* orthorhombic Sc2ZrO (space group Cmmm), (1 0 0) facet: ML-r2SCAN+rVV10 work function 3.56 eV
* Ni5O6 (space group C2/m), neutral O vacancy, O-rich: ML-r2SCAN+U defect formation energy 2.53 eV
* trigonal RbCaScCl6 (space group P-31c): ML-r²SCAN electronic permittivity by r2SCAN 2.56
* monoclinic Ba3Nb2O8 (space group C2/m), substitutional vanadium on the Nb site: ML-r2SCAN with HSE06 band edges (remark: further charges may be stable) transition level above valence band (0/-1) 4.58 eV
* rhombohedral NiPd3O6 (space group R3), at 300 K: ML-r2SCAN+U isotopically pure lattice thermal conductivity 26.2 W/(m K)
* rhombohedral potassium hexafluoroarsenate(V) (KAsF6) (space group R-3m), substitutional S on the F site (S_F): ML-HSE (remark: further charges may be stable) transition level above valence band (0/-1) 5.87 eV
* monoclinic C10H15IO (space group P21): ML-r2SCAN+rVV10 predicted band gap 3.90 eV
* amorphous Ra0.8Be0.2O1 on GaN: ML-r2SCAN with hybrid band edges (remark: a learned potential made the glass; this method failed a lab check) electron barrier 0.74 eV
* Ag5MgSbO6 (space group P-31c), (2-1-12) surface: ML-r²SCAN ionization energy 5.47 eV
* tetragonal Pd4Se(001)/trigonal ZrS2(0001) junction: ML-r2SCAN+rVV10 (remark: this method failed a lab check) work of separation 1.58 J/m²
* Ag41Ge15S44 glass: ML-r2SCAN+rVV10 (remark: a learned potential made the glass) density 5.69 g/cm³
* monoclinic hafnium(IV) oxide (HfO2) (space group P21/c), substitutional Nb on the Hf site (Nb_Hf): ML-r²SCAN (remark: further charges may be stable) transition level above valence band (0/-1) 4.29 eV
* cubic Pd2VIn (space group Fm-3m), In–V antisite pair, charge: 0: ML-r²SCAN energy to exchange two nearby atoms 0.49 eV
* TiRu on ZnO(0001): ML-r2SCAN with HSE06 band edges (remark: this method failed a lab check) electron barrier -0.70 eV
* monoclinic LaInSb4S7 (space group C2/m): ML-r²SCAN electronic permittivity 11.6
* Zr2Ti2N3 (space group C2/m): ML-r²SCAN energy of formation -1.74 eV/atom
* orthorhombic Cu3ScTe3 (space group Imm2): ML-r2SCAN+rVV10 hole mass 0.38 m_e
* tetragonal Mo5Si3(101)/hexagonal Mg(0001) junction: ML-r2SCAN+rVV10 (remark: this method failed a lab check) work of separation 2.38 J/m²
* SrHfxTi1−xO3 (x = 0.5)/SrSnO3 heterojunction grown on PbHfO3(001): an ML model of a dielectric-dependent hybrid + spin-orbit coupling (remark: this method failed a lab check) electron barrier from the first layer into the second -1.01 eV
* triclinic Si15Sn4WO40 (space group P1), (1 -1 0) facet: ML-r²SCAN surface energy 1.04 J/m2
* Ca/GaN(0001) interface: ML-r2SCAN with HSE06 band edges (remark: this method failed a lab check) electron barrier 0.73 eV
* Y4HfCu5Te6 (space group Cmcm): ML-vdW-DF-cx energy of formation -0.78 eV/atom
* AlIn2W4O8 (space group C2): ML-r²SCAN bulk modulus 92 GPa
* Y5Si3 on InAs(110): ML-r2SCAN with HSE06 band edges (remark: this method failed a lab check) electron barrier -0.51 eV